Properties predicted by machine learning for materials that may not exist

compound & theory & remark & result \\
\hline
In (101) contact to WSSe monolayer (S side down) & ML-r2SCAN+rVV10 with HSE06 band edges & this method failed a lab check & electron injection barrier 0.25 eV \\
orthorhombic perovskite-type LaScO$_3$ (100) covered by Co (0001) & ML-r2SCAN+rVV10 & this method failed a lab check & interfacial cleavage energy 1.52 J m⁻² \\